ML-r²SCAN predicts that tetragonal RhAu6Sn (space group #123) has a plasma frequency of 4.98 eV.

ML-r²SCAN gives orthorhombic Nb3MoRu2 (space group #65) a bulk modulus of 243 GPa.

ML-r2SCAN with HSE06 band edges predicts that a Ti3Pt/InP(100) stack (remark: this method failed a lab check) has an electron barrier of 0.34 eV.

ML-HSE06+SOC predicts that the In0.1875Ga0.8125As0.1875P0.8125/In0.25Al0.625Ga0.125As0.1875P0.8125 heterojunction grown on GaAs(001) (remark: this method failed a lab check) has an electron barrier from the first layer into the second of -0.18 eV.